Estimates, from a fitted model

# ML-estimated band gap [eV]; ML-estimated static dielectric constant; ML-estimated compression modulus [GPa]; ML-estimated ε_∞
GeSe0.4S0.6 = 1.4 21 38.8 11.9
Rb0.1Li1.9In2GeS6 = 3.4 9 31.1 4.79
Li3Rb6S14SnV3 = 1.8 8 18.6 4.23
CsAl0.1Sn0.9 = 0.71 15 13.6 10.4
EuGd1.8Er0.2S4 = 1.7 17 73 6.8
Ba5B3ClO9 = 5.1 10 63 3.02
Ba4NaInTe6 = 1.9 13 29.2 6.3
Li2Mg0.15Ca0.85SiO4 [I-42m, tetragonal] = 7.4 10 99 2.86
Cu2ZnSn0.9Si0.1Se4 = 1.1 12 63 8.6
AgHg2Te4Y = 0.64 21 37.2 11.2
CoGaO2 = 2.5 13 188 4.57
CsPb2Cl3 = 1.9 19 18.9 4.60
InAsH5CO4F = 4.4 6.5 25.8 2.78
GeS0.07Se0.93 = 1.2 22 36.1 13.6
Ca0.75Sr0.25PNO2 = 5.6 10 84 3.17
Ag2O0.8S3.2GeMg = 2.6 9 55 5.1